Estimates, from a fitted model

Each compound, then its ML-estimated band gap [eV]
NaTa₃Te₂O₁₂ is 4.09
LaSeCl is 2.59
Zn2WSeO7 is 4.37
TbBrO is 5.28
BaKTeCl is 3.71
Ge₀.₄₈Sn₀.₅₂S is 1.36
SrTa₀.₁V₀.₉BiO₅ is 2.77
Rb₀.₉₆K₀.₀₄CeTe₂ is 2.02
DyClS is 3.53
In₅Cd₄TlSe₁₂ is 1.69
BaS₂P₄O₁₄ is 6.86
Ni₂Gd₂O₅ is 2.96
PtSe₀.₀₄S₁.₉₆ is 0.90
Na₂FeS₄Sn is 1.61
Ag₄.₇Ba₆Sn₂.₃S₁₆ is 2.07
Mo₀.₆Cr₀.₄O₃ is 1.93